These calculated values have been blurred a little, so none is exact.

In this work, the transition level ε(2+/0) measured from the VBM for a defect pair of C on the N site and a vacancy on the N sublattice (C_N–V_N) in β-silicon nitride at the approximate DFT-HSE06 level is 1.09 eV.
With approximate DFT-r2SCAN, the transition level ε(3−/4−) measured from the VBM for Cd on Ga's site next to a vacancy of Ga in wurtzite GaN (P63mc) (remark: Cd_Ga–v_Ga(-4) may not be converged; Cd_Ga–v_Ga can rearrange into a lower defect) is 2.7 eV.
Approximate DFT-HSE06 predicts the transition level ε(2−/3−) measured from the VBM for an oxygen divacancy (V_O–V_O) in tetragonal HfSiO4 (hafnium silicate) (I41/amd) to be about 6.4 eV.
Q: What is the approximate r2SCAN+rVV10 with HSE06 band edges valence band offset Ev(RbI) − Ev(Ca4Bi2O) for RbI(100) on a Ca4Bi2O(001) substrate? A: about -3.28 eV.
The approximate r2SCAN+rVV10 ideal work of separation for RbH(110) on top of LiOH(001) is 0.5 J m-2.
Evaluating the conduction band offset Ec(LaOI) − Ec(phosphorene) for a LaOI/phosphorene van der Waals heterostructure with approximate r2SCAN+rVV10 with HSE06 band edges gives about 1.7 eV.
The approximate DFT-r2SCAN functional places the interface segregation energy with respect to a bulk-like site in Al0.25Ga0.75As for substitutional O on the As site at the Al0.25Ga0.75As/GaAs(001) interface (areal density 1.56 × 10¹⁴ cm⁻²) at about -0.03 eV.
As for a defect pair of Sn on the Ga site and Te on the As site (Sn_Ga–Te_As) in zinc-blende gallium arsenide (F-43m), the pairing energy for Fermi energy at the conduction band edge (isolated defects minus complex) with approximate DFT-HSE06 comes out at about -0.1 eV.
The upper-bound estimate of the three-dimensional migration energy barrier for migration of the Si interstitial in wurtzite gallium nitride (doubly positive) (remark: In r2SCAN a form with the displaced host atom further from the guest, or the host further rearranged, lies up to 0.3 eV below the lowest compact form), according to approximate DFT-r2SCAN, is about 1.8 eV.
Our approximate DFT-HSE06 estimate of the interfacial segregation energy (Si bulk reference) for the Si0.75Ge0.25/Si(110) heterojunction with Se on an interfacial Ge or Si site (areal density 1.19 × 10¹⁴ cm⁻²) (remark: the alloy is an ordered stand-in) is 0.03 eV.
Applied to migration of the Zn interstitial in fluorite-type calcium fluoride (net charge 0), approximate DFT-r2SCAN gives the barrier to long-range migration in three dimensions as about 0.7 eV.
As for Si on Ga's site next to a vacancy of As in CuAu-I ordered InGaAs2 (P-4m2, an ordered alloy), the pairing energy for neutral pair from neutral constituents (isolated defects minus complex) with approximate DFT-HSE06 comes out at -0.14 eV.
